| crystal | method | remark | elastic modulus (E) [GPa] |
|---|---|---|---|
| amorphous Cr51Te46Zr3 oxide | ML-r²SCAN+rVV10 | a learned potential made the glass | 52.0 |
| amorphous Hf27.8Y5.6Si4.1O43.1N19.4 | ML-r²SCAN+rVV10 | a learned potential made the glass | 146 |
| amorphous Hf-Al-Ti-O (cation ratio Hf:Al:Ti = 81:14:5) | ML-r²SCAN+rVV10 | a learned potential made the glass | 151 |
| amorphous Ge-Ta-W-Al-O (cation ratio Ge:Ta:W:Al = 36:35:23:6) | ML-r²SCAN+rVV10 | a learned potential made the glass | 55 |
| amorphous Si54Ta46 oxide | ML-r²SCAN+rVV10 | a learned potential made the glass | 72 |
| amorphous B47Ni28Nb25 oxide | ML-r²SCAN+rVV10 | a learned potential made the glass | 65 |
| amorphous In-La-Sn-O (cation ratio In:La:Sn = 78:12:10) | ML-r²SCAN+rVV10 | a learned potential made the glass | 104 |
| amorphous Fe-Sr-Cu (24 at.% Sr and 14 at.% Cu, balance Fe) | ML-r²SCAN | a learned potential made the glass; the modulus is about 15% above a fully relaxed glass's | 49.6 |
| amorphous Si-B-Ca-O (cation ratio Si:B:Ca = 64:29:7) | ML-r²SCAN+rVV10 | a learned potential made the glass | 51.5 |
| amorphous Ni-La-N-P (17 at.% La, 5 at.% N and 5 at.% P, balance Ni) | ML-r²SCAN | a learned potential made the glass; the modulus is about 15% above a fully relaxed glass's | 83 |
| amorphous (Zn0.81Ca0.19)O | ML-r²SCAN+rVV10 | a learned potential made the glass | 82 |
| amorphous Ag47Si53 | ML-r²SCAN+rVV10 | a learned potential made the glass | 73 |
| amorphous Lu-O (26 at.% O, balance Lu, density 2.252 g/cm³) | ML-r²SCAN+rVV10 | a learned potential made the glass | 80 |
| amorphous Ni-Te-Sb (32 at.% Te and 27 at.% Sb, balance Ni) | ML-r²SCAN+rVV10 | a learned potential made the glass | 40.6 |
| amorphous (Ge0.54Si0.46)O2 | ML-r²SCAN+rVV10 | a learned potential made the glass | 54 |
| amorphous Ge46Si43Ba11 oxide | ML-r²SCAN+rVV10 | a learned potential made the glass | 54 |